# Properties predicted by machine learning for known or invented materials (not calculations)

ML-r2SCAN+rVV10 run on Cs2Cu2NbTe4 in C222 finished: plasma frequency = 1.39 eV
ML-r²SCAN run on Al4Nb2Dy in I4/mmm finished: plasma frequency = 3.62 eV
ML-r²SCAN run on Sc5YSe6 in C2/m finished: plasma frequency = 5.01 eV
ML-r²SCAN run on Rh3In18V5Pa10 in Fmmm finished: plasma frequency = 1.66 eV
ML-r²SCAN run on RuNbSb in Pnma finished: plasma frequency = 1.72 eV
ML-r²SCAN run on BaPd2As2 in Cmcm finished: plasma frequency = 3.62 eV
ML-r²SCAN run on Zn4Ti5Zr in P4/mmm finished: plasma frequency = 2.18 eV
ML-r²SCAN run on EuC6 in P63/mmc finished: plasma frequency = 4.71 eV